Within ML-DFT-r2SCAN, orthorhombic Sc6MnRh5 (space group Immm) is found to have a formation energy of -0.87 eV/atom.

Within ML-HSE06 on a learned potential's paths, Hf vacancy diffusion in monoclinic Ag2HfO3 (space group C2/m) (ion charge: 2, path: the easiest) is found to have a migration barrier of 2.05 eV.

Within ML-r²SCAN+rVV10, tetragonal CsAgBrCl (space group P4/nmm) is found to have a formation energy of -1.39 eV/atom.

monoclinic Sr2BiMoO6 (space group P21/c) was studied in ML-r²SCAN+U, where its electron effective mass equals 1.06 m_e.

Al0.84Zr0.09Si0.07O1.58 glass was studied in ML-r²SCAN+rVV10 (remark: a learned potential made the glass), where its Young's modulus equals 152 GPa.

tetragonal FeAg5Co2 (space group I4/mmm) was studied in ML-DFT-r2SCAN, where its bulk modulus equals 121 GPa.

Within ML-DFT-HSE06, Cs2GeTe2S (space group C2/m) is found to have a predicted band gap of 2.11 eV.

Ni(111)/single-layer GaTe was studied in ML-r²SCAN+rVV10 with HSE06 band edges (remark: this method failed a lab check), where its electron barrier equals 0.70 eV.

Zr-site vanadium in triclinic Ca2ZrTiSi2O10 (space group P-1) (at the defect's most favorable μ limit) was studied in ML-r²SCAN with HSE06 band edges (remark: further charges may be stable), where its formation energy with Fermi level in mid gap equals 0.23 eV.

Within ML-DFT-r2SCAN, trigonal Nb30In5CMn18 (space group P-31m) is found to have a shear modulus of 75 GPa.

Within ML-DFT-r2SCAN, cubic Tm3Sb5O12 (space group I-43m) is found to have a bulk modulus of 80 GPa.

orthorhombic SrPdBr4 (space group Cmmm) was studied in ML-DFT-r2SCAN, where its electron effective mass equals 0.92 m_e.

silver containing dissolved lanthanum at 700 kelvin was studied in ML-DFT-r2SCAN, where its free energy of segregation to grain boundaries equals -0.91 eV.

orthorhombic La2Cu3Al9 (space group Cmcm) was studied in ML-DFT-r2SCAN, where its plasma frequency equals 3.13 eV.

Within ML-DFT-r2SCAN, HfSi on AlN(0001) is found to have an interface energy of 2.26 J/m².

Within ML-DFT-r2SCAN, cubic LiMn2Ge (space group Fm-3m) is found to have a formation energy of -0.16 eV/atom.